Estimated by a model fitted to DFT

Task: estimate the ML-estimated r2SCAN+rVV10 result for an orthorhombic HfSi(110)/rhombohedral RbLaSe₂(101̄4) junction (remark: this method failed a lab check: work of separation).
Answer: work of separation 0.88 J/m²

Q: What does ML-estimated r2SCAN+rVV10 give for an orthorhombic Ni₂Si(001)/cubic FeNi₃(100) junction?
A: The work of separation is 4.77 J/m².

Q: What does ML-estimated r2SCAN+rVV10 give for a MAX-phase Ti₂GaN(0001)/cubic Li₂Te(111) junction (remark: this method failed a lab check: work of separation)?
A: The work of separation is 1.23 J/m².

Task: estimate the ML-estimated r2SCAN+rVV10 result for Fm-3m YPo(100) on Fd-3m YPt2(110).
Answer: work of separation 2.13 J/m²

Q: What does ML-estimated r2SCAN+rVV10 give for a cubic TiW(110) [bcc (110)]/rhombohedral CuInO₂(011̄2) junction (remark: this method failed a lab check: work of separation)?
A: The work of separation is 3.12 J/m².

Q: What does ML-estimated r2SCAN+rVV10 give for a cubic ZnS(100)/cubic RbI(100) junction?
A: The work of separation is 0.55 J/m².

Q: What does ML-estimated r2SCAN+rVV10 give for an orthorhombic Cu₂CdGeS₄(010)/orthorhombic CsCuO(010) junction?
A: The work of separation is 0.4 J/m².

Task: estimate the ML-estimated r2SCAN+rVV10 result for an orthorhombic PdSi(011)/tetragonal Sr₂TiO₄(001) junction (remark: this method failed a lab check: work of separation).
Answer: work of separation 1.18 J/m²

Task: estimate the ML-estimated r2SCAN+rVV10 result for an inverse perovskite Ti₃InN(100)/orthorhombic CuTe(001) junction.
Answer: work of separation 1.76 J/m²

Task: estimate the ML-estimated r2SCAN+rVV10 result for a cubic LaMg₂(111)/cubic MgPd(100) junction.
Answer: work of separation 3.11 J/m²

Task: estimate the ML-estimated r2SCAN+rVV10 result for an α-Al(111)/hexagonal CaAgAs(0001) junction (remark: this method failed a lab check: work of separation).
Answer: work of separation 0.71 J/m²

Q: What does ML-estimated r2SCAN+rVV10 give for Ima2 Ba2In2O5(100) on R-3m LiRhO2(10-14)?
A: The work of separation is 1.86 J/m².